Values estimated by a neural network for known or invented materials.

Compound	Method	W$_{ad}$ (unrelaxed) [J m⁻²]
monolayer ZrS$_{2}$ supported on Mg(0001)	ML-r2SCAN+rVV10	1.10
monolayer HfS$_{2}$ supported on Rh(100)	ML-r2SCAN+rVV10	2.02
monolayer GeSe supported on HfSiS	ML-r2SCAN+rVV10	0.36
monolayer MoSSe (Se side down) supported on Mg(10-10)	ML-r2SCAN+rVV10	0.53
monolayer α-In$_{2}$Se$_{3}$ (tetrahedral In down) supported on Pb(110)	ML-r2SCAN+rVV10	0.33
monolayer PtS$_{2}$ supported on Al(100)	ML-r2SCAN+rVV10	0.82
monolayer WS$_{2}$ supported on Bi(01-12)	ML-r2SCAN+rVV10	0.34
monolayer ZrS$_{3}$ supported on Au(110)	ML-r2SCAN+rVV10	0.71
monolayer SnS on Pb(110)	ML-r2SCAN+rVV10	0.48
monolayer WSSe (S side down) on Zn(0001)	ML-r2SCAN+rVV10	0.45
monolayer TiS3 on Nb2CS2	ML-r2SCAN+rVV10	0.31
monolayer GaTe supported on NbS$_{2}$	ML-r2SCAN+rVV10	0.29
monolayer α-In2Se3 (octahedral In down) on Pb(111)	ML-r2SCAN+rVV10	0.52
monolayer ZrNCl on Cr(110)	ML-r2SCAN+rVV10	0.88
monolayer WS$_{2}$ supported on Cu$_{3}$Au(111)	ML-r2SCAN+rVV10	0.71
monolayer MoSi$_{2}$N$_{4}$ supported on Td-WTe$_{2}$	ML-r2SCAN+rVV10	0.26